All results below come from a machine-learned surrogate that estimates what the named method would give; none is a calculation or measurement. Some random noise has been added.

In the case of CuAu(101) deposited over 1.0e15 Al atoms per square centimetre on Li3PO4(110) (lithiophosphate structure) (remark: not checked against measurements), the work of separation after relaxation from ML-predicted r2SCAN is 0.2 J/m².
ML-predicted r2SCAN+rVV10 | a layer of Mo(110) on a substrate of Pd2Si(10-11) (Fe2P structure) with Si at a dose of 7.0e14 cm^-2 sandwiched between them (remark: this method has passed no lab check, and failed one on pairs that react) | work of separation | about 2.73 J/m²
ML-predicted HSE06 | the 1NN complex of C occupying one N site with one Cu atom in an interstitial position in cubic BN | neutral binding energy (referenced to the two isolated neutral defects, positive if pairing is favoured) | 4.5 eV
Note that the ML-predicted r2SCAN work of separation (relaxed separated slabs minus the joined interface, per unit area, with the impurity on its preferred side) for an overlayer of Rh(001) on Al2O3(0001) (corundum structure) with 2/3 ML of B at the buried interface (remark: not checked against measurements) is 1.2 J/m².
According to ML-predicted HSE06, the pair binding energy for Pt at an interstitial site trapped at an empty O lattice site in bixbyite In2O3 (remark: all defects neutral) equals 2.92 eV.
With exchange and correlation described by ML-predicted HSE06, the neutral-pair binding energy (positive when the pair is more stable than its separate neutral parts) for a pair of adjacent defects in zinc-blende GaAs comprising Sc substituting for Ga and Ge on the Ga sublattice is 0.6 eV.
Note on the Na interstitial paired with a single S interstitial at nearest-neighbour distance in silicon: pair binding strength (energy by which the neutral pair lies below its separate neutral constituents) with ML-predicted HSE06 is 1.2 eV.
This section concerns a defect pair in rock-salt MgO with Bi at a site normally held by Mg next to Cu at an interstitial site, whose binding energy (separated minus paired, all defects neutral) in ML-predicted HSE06 is about 0.87 eV.
With ML-predicted r2SCAN, the solute segregation energy (energy with the dopant at its preferred interface site less that with it in the semiconductor) for the Mo_i defect at the junction of Sn and Si(110) (remark: an idealized interface) is about -2.2 eV.
This section concerns substitutional W on the B site with interstitial Al as its nearest neighbour in zinc-blende BAs (remark: all defects neutral), whose binding energy in ML-predicted HSE06 is 0.3 eV.
According to ML-predicted HSE06, the binding energy (cost of moving the two defects far apart, all species neutral) for the Ca_Ti substitutional defect with a vacancy on the O sublattice as its nearest neighbour in rutile TiO2 equals about 4.12 eV.
The association energy (energy released on pairing, with all species neutral) that ML-predicted HSE06 assigns to substitutional Br on the O site directly beside a vacancy on the Zr sublattice in ZrSiO4 (I41/amd) is 8.15 eV.
The ML-predicted r2SCAN result for the bulk-to-interface transfer energy (dopant energy at the best interface site minus that in the semiconductor) of Ni at an interstitial site in the interfacial region of Mo8P5/Si(111) (remark: an idealized interface) is -1.4 eV.
ML-predicted HSE06 puts the incremental interstitial binding energy for a single W interstitial bound to a vacant site bordered by three Ga in substitutional positions in Ge (Fd-3m) (remark: all defects neutral) at 2.56 eV.
Within the ML-predicted r2SCAN approximation, the film-substrate work of separation (including relaxation, with the impurity remaining on the surface where it is more stable) for Sc(0001) on VB(111) (CrB structure) with C at a coverage of 0.33 ML trapped beneath the film (remark: not checked against measurements) takes the value 3.1 J/m2.
For reference, the ML-predicted r2SCAN interface segregation energy (lowest-energy interface site minus semiconductor bulk site) for a single Se atom replacing Si at the HfIr3/Si(001) interface (remark: an idealized interface) is -2.3 eV.
The short answer is that the ML-predicted HSE06 incremental interstitial binding energy for an extra B atom between lattice sites bound to a complex of one vacancy and four Ge on adjoining lattice sites in Si (Fd-3m) (remark: all defects neutral) is about 6.9 eV.
The ML-predicted HSE06 result for the binding energy (drop in energy from two distant neutral defects to one neutral pair) of the S interstitial and Co on the Ge sublattice on neighbouring sites in germanium is 0.7 eV.
